formula	space group	system	functional	remark	charge-state transition level (0/+) referenced to the VBM [eV]
AgCuAl2Se4	P-6m2	Al on Cu's site	ML-r2SCAN with HSE06 band edges	further charges may be stable	1.13
CuC2N3	Cmcm	interstitial H	ML-r2SCAN+rVV10 with HSE06 band edges	further charges may be stable	1.18
C$_4$H$_6$Cl$_2$N$_2$OV	P$\bar{1}$	N$_{C}$ defect	ML-DFT-HSE06	further charges may be stable	0.73
Rb2PdF6	Fm-3m	Ca on Rb's site	ML-DFT-HSE06	further charges may be stable	2.91
ZnCd$_2$Se$_3$	Imm2	In$_{Cd}$ defect	ML-DFT-HSE06	further charges may be stable	1.71
Ba$_3$NCl$_3$	P2$_1$/m	N$_{i}$ defect	ML-DFT-HSE06	further charges may be stable	1.35
ordered SrSe$_{0.5}$S$_{0.5}$	R$\bar{3}$m	V$_{S}$ defect	ML-DFT-HSE06	further charges may be stable	2.69
InYSr$_6$Ba$_2$O$_{11}$	R$\bar{3}$	F$_{O}$ defect	ML-DFT-HSE06	further charges may be stable	4.33
GaBiO3	C2/m	N on O's site	ML-r2SCAN with HSE06 band edges	further charges may be stable	0.64
magnesium monosulfide	F$\bar{4}$3m	Tc$_{Mg}$ defect	ML-r2SCAN with HSE06 band edges	further charges may be stable	2.30
HgIn4P4S	R3m	Ce on In's site	ML-r2SCAN+rVV10 with HSE06 band edges	further charges may be stable	0.60
MgSe2O5	Pbcn	interstitial H	ML-r2SCAN with HSE06 band edges	further charges may be stable	2.48